Neural-network predictions (not calculations)

- PbPaF6 (space group Fm-3m): ML-r2SCAN+U and HSE06 ion-clamped dielectric constant 2.11
- amorphous Hf0.6La0.4O1.8 on monolayer WS2: ML-r2SCAN with hybrid band edges (remark: a learned potential made the glass; this method failed a lab check) conduction band lineup (Hf$_{0.6}$La$_{0.4}$O$_{1.8}$ measured from WS$_{2}$) 2.88 eV
- amorphous zinc gallium tellurium oxide (Ga/(Zn+Ga+Te) = 0.17, Te/(Zn+Ga+Te) = 0.02): ML-r2SCAN+rVV10 (remark: a learned potential made the glass) density 5.44 g cm⁻³
- nickel ruthenium selenide NiRuSe$_{4}$ (space group P2$_{1}$/c), neutral Ru vacancy (VRu), Ru-rich: ML-r2SCAN+rVV10 defect formation enthalpy ΔH$_{f}$ 1.63 eV
- Cd$_{0.25}$Zn$_{0.75}$O/Mg$_{0.1875}$Cd$_{0.1875}$Zn$_{0.625}$O interface, strained to ZnO (0001): ML-HSE06+SOC (remark: this method failed a lab check) valence band lineup (Cd$_{0.25}$Zn$_{0.75}$O measured from Mg$_{0.1875}$Cd$_{0.1875}$Zn$_{0.625}$O) 0.19 eV
- K$_{3}$DyXe$_{3}$Br$_{6}$Cl$_{6}$ (space group P$\bar{1}$): ML-r2SCAN+rVV10 bulk elastic modulus 13.1 GPa
- TaAl$_{3}$/SiGe(110) interface: ML-r2SCAN with HSE06 band edges (remark: this method failed a lab check) n-type Schottky barrier height 0.61 eV
- Cr-Mn-Al compound CrMnAl$_{24}$ (space group C2/m), (100) surface plane: ML-r2SCAN meta-GGA surface energy σ 1.10 J/m^2
- SnSbTe2F (space group P21/m): ML-HSE06+D3 E$_{f}$ -0.68 eV/atom
- aluminium phosphate (100) (space group Fddd), from the bulk band edges: ML-HSE06 hybrid DFT IP 9.55 eV
- Li$_{2}$Tl$_{2}$ZnTeS$_{4}$ (space group P$\bar{1}$): ML-r2SCAN meta-GGA average electron effective mass 0.31 m_e
- RbBi2Br7 (space group P-1): ML-r2SCAN+rVV10 shear modulus μ 5.9 GPa
- amorphous Pb57Al27Sb16 oxide: ML-r2SCAN+rVV10 (remark: a learned potential made the glass) formation energy per atom -1.88 eV/atom
- Fm$\bar{3}$m SrSe(100)/Pm$\bar{3}$m LaCd(110) interface: ML-r2SCAN+rVV10 (remark: this method failed a lab check) work of separation W$_{sep}$ 0.81 J/m^2
- La-Al compound La$_{8}$Al (space group I4/mmm), neutral La vacancy (VLa), La-rich: ML-r2SCAN meta-GGA defect formation enthalpy ΔH$_{f}$ 1.03 eV
- Cu (space group Fm-3m), dilute Ni solute: ML-r2SCAN meta-GGA heat of solution with respect to the pure elemental solute 0.08 eV
- C2/c Ta$_{2}$O$_{5}$(110)/Fm$\bar{3}$m ZrN(100) interface: ML-r2SCAN+rVV10 (remark: this method failed a lab check) work of separation W$_{sep}$ 1.86 J/m^2
- amorphous aluminum tin calcium oxide (Sn/(Al+Sn+Ca) = 0.06, Ca/(Al+Sn+Ca) = 0.05): ML-r2SCAN+rVV10 (remark: a learned potential made the glass) Young's modulus of elasticity 155 GPa
- Fe3MnO (space group Pm-3m), (111) surface: ML-r2SCAN meta-GGA surface energy σ 1.67 J/m^2
- CaAl2O4 (space group P63): ML-r2SCAN meta-GGA predicted energy gap 4.93 eV
- La-Zn-In compound La$_{6}$Zn$_{5}$In (space group Cmmm): ML-r2SCAN meta-GGA plasma frequency 3.04 eV
- rubidium silver silicide Rb$_{3}$AgSi$_{4}$ (space group Pmmn): ML-r2SCAN meta-GGA bulk elastic modulus 20.2 GPa
- Ag-Ga compound Ag$_{5}$Ga (space group C2/m), (11$\bar{2}$) surface plane: ML-r2SCAN meta-GGA E$_{vac}$ − E$_{F}$ 4.49 eV
- amorphous tantalum aluminum oxide (Al/(Ta+Al) = 0.08): ML-r2SCAN+rVV10 (remark: a learned potential made the glass) Young's modulus of elasticity 91 GPa